The numbers that follow are not calculations or measurements: all are machine-learned estimates of what the specified method would give. Some random noise has been added.

For the work of separation of Nb(110) in contact with ilmenite-type MgTiO3(10-14) across an interface containing C at 4.0 atoms per nm² (remark: this method failed a lab check: a work of adhesion's change between two substrates), ML-estimated r2SCAN+rVV10 yields about 1.58 J/m².
Modelling Ni(001) in contact with delafossite-type PdCoO2(01-12) across an interface containing 9.4 C atoms per square nanometre (remark: not checked against measurements) with ML-estimated r2SCAN, one finds that the impurity-modified work of separation is 1.02 J/m2.
According to ML-estimated r2SCAN+rVV10, the work of adhesion (energy per area to part the interface into relaxed surfaces, leaving the impurity where the energy is lower) for the Pb(001)/TaN(110) (rock salt structure) junction incorporating 11.9 atoms of B per square nanometre (remark: this method has passed no lab check, and failed one on pairs that react) equals about 1.40 J/m².
At the ML-estimated r2SCAN level, the impurity-modified work of separation for the Ir(111)/B-ended aluminium diboride-type VB2(0001) interface with an amount of C equivalent to 1/3 ML (remark: not checked against measurements) is 2.24 J/m2.
Here the relaxed interfacial work of separation for Nb(110) bonded to anti-CdI2-type Ta2C(01-11) with 10.3 atoms of Al per square nanometre in between (remark: this method has passed no lab check, and failed one on pairs that react) is given by ML-estimated r2SCAN+rVV10 as 3.56 J/m2.
The ML-estimated r2SCAN number for the work of separation after relaxation of a film of NiAl(110) on Al-ended 211 MAX-type Ti2AlC(0001) with an amount of Cl equivalent to 0.50 ML at the interface (remark: not checked against measurements) is 0.0 J/m2.
The ML-estimated r2SCAN work of separation (relaxed separated slabs minus the joined interface, per unit area, with the impurity on its preferred side) for RuAl(110) on orthorhombic perovskite-type LaScO3(001) with 3.2 atoms/nm² of F where the two meet (remark: not checked against measurements) is about 1.53 J/m2.
For the relaxed film-substrate work of separation for Zr-ended orthorhombic perovskite-type CaZrO3(010) covered first with a sheet density of 1.0e15 P atoms per cm² and then with Nb(110) (remark: this method failed a lab check: a work of adhesion's change between two substrates), the ML-estimated r2SCAN+rVV10 value is about 0.46 J/m2.
The relaxed separation work obtained with ML-estimated r2SCAN+rVV10 for Ir(111) on Sr-ended orthorhombic perovskite-type SrHfO3(010) with S impurities at 8.0e14 cm⁻² trapped beneath the film (remark: this method failed a lab check: a work of adhesion's change between two substrates) is about 0.7 J/m².
For the relaxed separation work for an overlayer of Cu(111) on spinel-type MgGa2O4(001) with F at an areal density of 8.7 nm^-2 at the buried interface (remark: not checked against measurements), the ML-estimated r2SCAN value is 0.59 J/m².
Property: interfacial work of separation (both surfaces relaxed, impurity retained by the one that binds it more strongly); system: the RuAl(110)/α-MoB-type MoB(112) junction incorporating Cl impurities at 1.0e15 cm⁻² (remark: this method has passed no lab check, and failed one on pairs that react); ML-estimated r2SCAN+rVV10 value: 0.8 J/m2.
With ML-estimated r2SCAN+rVV10, the work of separation (relaxed, with the impurity staying on whichever surface gives the lower energy) for Pt(001) in contact with rutile-type IrO2(110) across an interface containing 8.0e14 atoms/cm² of Cl (remark: this method has passed no lab check, and failed one on pairs that react) is about 0.9 J/m².
In the ML-estimated r2SCAN description of CuZn(110) bonded to K2NiF4-type Sr2TiO4(001) with S at a coverage of 2/3 ML in between (remark: not checked against measurements), the interfacial work of separation is 0.5 J/m2.
If ML-estimated r2SCAN+rVV10 is used for the W(110)/rock salt-type TiC(001) interface with 9.5 C atoms per square nanometre (remark: this method has passed no lab check, and failed one on pairs that react), the resulting relaxed work of separation (cost per unit area of detaching the film, with the impurity on the more favourable face) is 3.70 J/m2.
Within the ML-estimated r2SCAN+rVV10 approximation, the relaxed film-substrate work of separation for Ir(001) on ruthenium diboride-type RuB2(110) with O at 0.33 monolayer coverage between them (remark: this method has passed no lab check, and failed one on pairs that react) takes the value 2.3 J/m².
Density functional theory with ML-estimated r2SCAN+rVV10 puts the interfacial work of separation for a layer of Rh(111) on a substrate of PtSi(011) (MnP structure) with F at 0.50 monolayer coverage sandwiched between them (remark: this method has passed no lab check, and failed one on pairs that react) at 1.3 J/m2.
Property: interfacial work of separation (both surfaces relaxed, impurity retained by the one that binds it more strongly); system: the Mg(0001)/Ti-ended 211 MAX-type Ti2AlN(0001) interface after the addition of a sheet density of 1.1e15 Al atoms per cm² (remark: this method has passed no lab check, and failed one on pairs that react); ML-estimated r2SCAN+rVV10 value: about 1.8 J/m2.
ML-estimated r2SCAN predicts the relaxed work of separation (impurity left on the energetically preferred surface) for Zn(0001)/SiO2(100) (rutile structure) with 7.2e14 F atoms per square centimetre between film and substrate (remark: not checked against measurements) to be 0.8 J/m2.
